Throughout this document, values are a machine-learned model's estimates of what the named functional would produce, not calculations or measurements. Some random noise has been added.

The ML-HSE06 number for the association energy (neutral pair from neutral constituents, positive = bound) of the complex formed by Te at the O position and interstitial Al (Te_O–Al_i) in beta-gallium(III) oxide is -0.7 eV.
ML-HSE06 pair binding energy (energy of the isolated neutral defects minus that of the neutral pair) for the S adatom captured by the Mo monovacancy in 1L MoS2: about 2.2 eV.
The interfacial work of separation for a layer of Nb(110) on a substrate of Ti-terminated Ti5Si3(0001) with F at 1.11 monolayer coverage sandwiched between them (remark: this method has passed no lab check, and failed one on pairs that react), according to ML-r2SCAN+rVV10, is about 1.55 J m⁻².
At the ML-r2SCAN level, the segregation energy (minimum dopant energy over interface sites minus its energy within the semiconductor) for a single Ag interstitial located at the Ge(111)/Ru (hcp) boundary (remark: an idealized interface) is about -1.8 eV.
With the ML-HSE06 functional, the cumulative binding energy for a dopant-vacancy complex of composition AlGaV in silicon (remark: all defects neutral) works out to 2.5 eV.
Here the binding energy Eb (energy released on pairing) for neutral pair from neutral constituents for Hf on Si's site next to Sr on Si's site in zinc-blende SiGe (F-43m, an ordered alloy) is given by ML-HSE06 as 0.7 eV.
The ML-HSE06 number for the binding energy (positive if they attract) (between neutral defects) of H at the Te position complexed with interstitial O in zinc-blende ZnTe is 2.61 eV.
